A fitted model's guesses for possibly hypothetical materials (not first-principles results):

* Mo3Si on β-Ga2O3(100): ML-r2SCAN with HSE06 band edges (remark: this method failed a lab check) n-type Schottky barrier height 0.4 eV
* C2H4KO5P (100) surface (space group P21/c, monoclinic), from the bulk band edges: ML-r2SCAN+rVV10 ionization potential (IP) 6.5 eV